Within ML-r2SCAN meta-GGA, Zr3AgB2Pt4Rh2 (P1) is found to have an interband imaginary permittivity ε″ at 1.5 eV of 23.3.

Within ML-r2SCAN with spin–orbit coupling, PbCuScSe2S (Cmcm) is found to have a r2SCAN band gap with spin-orbit coupling of 1.09 eV.

Within ML-r2SCAN meta-GGA, Sc4SnTa3N8 (R-3m) is found to have a ρ_0 × λ of 14.2 ×10⁻¹⁶ Ω m².

Within ML-r2SCAN meta-GGA, CrNi14Zn (Amm2) is found to have a DOS spin polarization at E_F of -68 %.